Machine-learning estimates, not calculations

1. orthorhombic Si2N2O, B occupying one Si site as a nearest neighbour of Sn at a site normally held by Si: ML-estimated HSE06 (remark: shallow levels aren't counted) transition level below conduction band (+1/0) 6.32 eV
2. HfZrO4 (space group Pc), complex of substitutional Ga on the Hf site and Na at a site normally held by Hf at nearest-neighbour separation, an ordered alloy: ML-estimated HSE06 (remark: shallow levels aren't counted) E_C − ε(-1/-2) 4.29 eV
3. c-BN, Mg on B's site next to a vacancy of B: ML-predicted HSE06 (remark: shallow levels aren't counted) E_C − ε(+1/0) 5.43 eV
4. 4H-SiC (space group P63mc), interstitial N beside Sc in place of one Si atom: ML-predicted HSE06 (remark: shallow levels aren't counted) distance of the 0/-1 level below the conduction band 1.56 eV
5. hexagonal La2O3, Cd on La's site next to I on O's site: ML-predicted HSE06 (remark: shallow levels aren't counted) transition level below conduction band (+4/+2) 4.64 eV
6. wurtzite GaN (space group P63mc), nearest-neighbor pair of an iron atom at an interstitial site and magnesium replacing a gallium atom: ML-predicted HSE06 (remark: shallow levels aren't counted) CBM-referenced depth of ε(+2/+1) 2.44 eV
7. Si-I, Zn on the Si site beside In at a Si site: surrogate HSE06 (remark: shallow levels aren't counted) CBM-referenced depth of ε(+1/0) 1.13 eV
8. 2H-WS2 (space group P63/mmc), Nb on W's site next to interstitial vanadium (V, which isn't a vacancy): ML-predicted HSE06 (remark: shallow levels aren't counted) (+1/0) defect level below the bottom of the conduction band 0.4 eV
9. zinc-blende SiGe (space group F-43m), Ag on Ge's site next to a vacancy of Si, an ordered alloy: ML-estimated HSE06 (remark: shallow levels aren't counted) -1/-2 transition level relative to the CBM (downward) 0.33 eV
10. bixbyite Sc2O3, one Ag atom in place of a host Sc atom as a nearest neighbour of substitutional F on the O site: ML-predicted HSE06 (remark: shallow levels aren't counted) transition level below conduction band (-1/-3) 0.13 eV
11. polar orthorhombic HfO2, complex of K at a Hf site and a Mg_Hf substitution: ML-predicted HSE06 (remark: shallow levels aren't counted) 0/-1 level below the conduction band minimum 4.99 eV
12. InGaZnO4 (space group P2/m), O atom at an interstitial site beside Ca replacing an In atom, an ordered alloy: surrogate HSE06 (remark: shallow levels aren't counted) +1/0 level below the conduction band minimum 2.52 eV
13. α-quartz SiO2, As_O-F_i complex: surrogate HSE06 (remark: shallow levels aren't counted) charge transition level (+4/+3) below the conduction band minimum 7.62 eV
14. litharge-type SnO, Be_Sn-Cr_i pair: surrogate HSE06 (remark: shallow levels aren't counted) +1/0 transition level relative to the CBM (downward) 0.11 eV
15. beta-Ga2O3 (space group C2/m), nearest-neighbor pair of a Li_i interstitial and an extra, interstitial Fe atom: estimated HSE06 (remark: shallow levels aren't counted) distance of the +2/+1 level below the conduction band 0.89 eV
16. wurtzite ZnO (space group P63mc), 1NN complex of the Y-on-Zn substitution with one Ag atom in place of a host Zn atom: surrogate HSE06 (remark: shallow levels aren't counted) transition level below conduction band (+1/0) 1.8 eV